# ML-estimated formation enthalpy of Lu2Pt3O9: -1.9 eV atom⁻¹

Key facts about EuAl0.57Ga3.43 (I4/mmm, tetragonal)
• ML-estimated c lattice parameter: 13.14 Å

Parameter used for ZnOP0.0776As0.0024 — ML-estimated band gap: 3.46 eV

Y3B5O12, ML-estimated highest phonon frequency: 1200 cm⁻¹ (RT)

The ML-estimated volume per atom of YGe2Rh2C is usually quoted as 15.9 Å³/atom.

Table 1. Selected properties of La0.92Pr0.08Cd3As3. ML-estimated band gap energy: 0.14 eV

Working with SeI? Remember its ML-estimated average atomic volume is 35.9 Å³.

The ML-estimated band gap of K3AsMo3H4O15 is of order 3.6 electron volts.